{"formula": "Ge2AsTe4", "sg": "C2/m", "xc": "ML-r²SCAN+rVV10", "volume-normalised absorption cross-section of a small spherical particle in water over 700–1350 nm [μm²/μm³]": 2.95}
{"formula": "Li4Y2Cu13NiPt", "sg": "#11", "xc": "ML-DFT (r2SCAN)", "volume-normalised absorption cross-section of a small spherical particle in water over 700–1350 nm [μm²/μm³]": 4.04}
{"formula": "Ca3GaCu2Ni9", "sg": "#160", "xc": "ML-DFT (r2SCAN)", "volume-normalised absorption cross-section of a small spherical particle in water over 700–1350 nm [μm²/μm³]": 4.48}
{"formula": "Ho14Np2BiSb7Te4", "sg": "#42", "xc": "ML-r²SCAN+rVV10", "volume-normalised absorption cross-section of a small spherical particle in water over 700–1350 nm [μm²/μm³]": 7.94}
{"formula": "Zr9Nb4CoBPt2", "sg": "#38", "xc": "ML-DFT (r2SCAN)", "volume-normalised absorption cross-section of a small spherical particle in water over 700–1350 nm [μm²/μm³]": 3.73}
{"formula": "Y2MgIr4Li3", "sg": "#121", "xc": "ML-DFT (r2SCAN)", "volume-normalised absorption cross-section of a small spherical particle in water over 700–1350 nm [μm²/μm³]": 4.46}
{"formula": "Ca2ScAg3Sb4", "sg": "#115", "xc": "ML-r²SCAN+rVV10", "volume-normalised absorption cross-section of a small spherical particle in water over 700–1350 nm [μm²/μm³]": 8.57}
{"formula": "Al2V3Co", "sg": "#166", "xc": "ML-DFT (r2SCAN)", "volume-normalised absorption cross-section of a small spherical particle in water over 700–1350 nm [μm²/μm³]": 3.56}
{"formula": "Sr3In4Mg2", "sg": "#12", "xc": "ML-DFT (r2SCAN)", "volume-normalised absorption cross-section of a small spherical particle in water over 700–1350 nm [μm²/μm³]": 4.70}
{"formula": "Rh4Zn3Sc", "sg": "#123", "xc": "ML-DFT (r2SCAN)", "volume-normalised absorption cross-section of a small spherical particle in water over 700–1350 nm [μm²/μm³]": 6.92}
{"formula": "Sr3In4Ge2", "sg": "C2/m", "xc": "ML-DFT (r2SCAN)", "volume-normalised absorption cross-section of a small spherical particle in water over 700–1350 nm [μm²/μm³]": 3.29}
{"formula": "Ba3CaMgN", "sg": "#164", "xc": "ML-r²SCAN+rVV10", "volume-normalised absorption cross-section of a small spherical particle in water over 700–1350 nm [μm²/μm³]": 13.2}
{"formula": "ZrNi5P2", "sg": "Immm", "xc": "ML-DFT (r2SCAN)", "volume-normalised absorption cross-section of a small spherical particle in water over 700–1350 nm [μm²/μm³]": 5.74}
{"formula": "HoNi2Ge2", "sg": "#139", "xc": "ML-DFT (r2SCAN)", "volume-normalised absorption cross-section of a small spherical particle in water over 700–1350 nm [μm²/μm³]": 8.55}
{"formula": "Zr6TlAl6C9Sb2", "sg": "P-3m1", "xc": "ML-DFT (r2SCAN)", "volume-normalised absorption cross-section of a small spherical particle in water over 700–1350 nm [μm²/μm³]": 7.18}
{"formula": "ordered Ba0.125Sr0.375Ca1.5Fe", "sg": "#15", "xc": "ML-r²SCAN+rVV10", "volume-normalised absorption cross-section of a small spherical particle in water over 700–1350 nm [μm²/μm³]": 7.98}